# Surrogate-model predictions for real and hypothetical materials (not first-principles results)

Q: What does ML-r²SCAN give for Pd3Ag28Cu21Mn5Ca14 (No. 12)?
A: The formation energy is -0.15 eV per atom.

Task: estimate the ML-r²SCAN result for Pd5Pt2Nb (No. 55).
Answer: formation energy -0.37 eV per atom

Task: estimate the ML-r²SCAN result for AlRuBaN2 (No. 119).
Answer: formation energy -0.70 eV per atom

Task: estimate the ML-r²SCAN result for VMnZr6N3 (No. 123).
Answer: formation energy -1.09 eV per atom